CrTc4Si3 (chromium technetium silicide) in I4/mcm by ML-HSE06 -> predicted energy gap 0.00 eV
Ba3Ir9Se7O16 in C2221 by ML-HSE06+D3 -> predicted energy gap 0.00 eV
BaAc2Sc2TiO9 in P63/mmc by ML-HSE06 -> predicted energy gap 4.31 eV
RbBiO2 (rubidium bismuth oxide) in Fdd2 by ML-G0W0 with spin-orbit coupling -> predicted energy gap 3.74 eV
LiTlPtCl6 (lithium thallium platinum chloride) in Aea2 by ML-HSE06 -> predicted energy gap 2.69 eV
Th7Si2B2S7O14 in C2 by ML-DD-r²SCANH with spin-orbit coupling -> predicted energy gap 3.79 eV
GaCuSiAg2Te5 in Cm by ML-QSGW -> predicted energy gap 1.07 eV
CaAl2CdB2O8 in I4mm by ML-HSE06 -> predicted energy gap 4.86 eV